Formula  Space group  Functional  Im ε_inter at ħω = 1.5 eV
Ta2TiNb5C5  Cmcm  ML-DFT-r2SCAN  26.2
Zr3Ga2  Immm, orthorhombic  ML-DFT-r2SCAN  20.4
Ta5AuIr4  P4/mmm, tetragonal  ML-DFT-r2SCAN  12.2
NiIrGa2  P4/mmm, tetragonal  ML-DFT-r2SCAN  16.9
Sc8Ag  I4/mmm  ML-DFT-r2SCAN  19.5
SrRh4Sb3  P4/mmm, tetragonal  ML-DFT-r2SCAN  21.1
Ta3Mo  Fm-3m, cubic  ML-DFT-r2SCAN  11.9
Ho2Mg3Ir2Ga  Cm, monoclinic  ML-DFT-r2SCAN  22.9
La6BiAs2Te3  C2/m, monoclinic  ML-DFT-r2SCAN  1.70
Ta3AuSi3  C2/m, monoclinic  ML-DFT-r2SCAN  25.9
S6Mg23Zn  Fm-3m  ML-DFT-r2SCAN  27.6
ScPt6Ga5  Immm, orthorhombic  ML-DFT-r2SCAN  23.5
PrNi2Bi2  I4/mmm  ML-DFT-r2SCAN  20.8
Zn2HoReO6  Fm-3m, cubic  ML-DFT-r2SCAN  0.468
TePt2  P6/mmm  ML-DFT-r2SCAN  25.8
La5GaSn4  P4/mmm  ML-DFT-r2SCAN  23.7
Li3Hf3GaCu2  Fm-3m, cubic  ML-DFT-r2SCAN  28.4
RhPdGaPt  F-43m, cubic  ML-DFT-r2SCAN  27.2
La2Cu2Ni2Ir  Amm2, orthorhombic  ML-DFT-r2SCAN  30.2
Hf5TiC6  P4/mmm, tetragonal  ML-DFT-r2SCAN  17.8
Si3AuGa8  R3m  ML-DFT-r2SCAN  40.0
TaMnGa2Hg  Pm-3m  ML-DFT-r2SCAN  22.9
Al5RhAu6  Immm, orthorhombic  ML-DFT-r2SCAN  24.7
Ba4AsPd2  I-42d, tetragonal  ML-DFT-r2SCAN  9.2
Sr3Y9TiRu6W  P-3m1, trigonal  ML-DFT-r2SCAN  21.8
Sr2PdAu3Ga4  P-4m2, tetragonal  ML-DFT-r2SCAN  23.0
Ca2BeZn7Ni  P-4m2, tetragonal  ML-DFT-r2SCAN  19.1
V2CTeS  P3m1, trigonal  ML-r2SCAN+rVV10  19.8
Zr3Ti6Cu7Ir4  I-4m2, tetragonal  ML-DFT-r2SCAN  30.3
LaAgGaAl2  I-4m2  ML-DFT-r2SCAN  26.1
Y6FeIn2  P-62m, hexagonal  ML-DFT-r2SCAN  18.6
SrMg2Al3InW2  Cm, monoclinic  ML-DFT-r2SCAN  22.4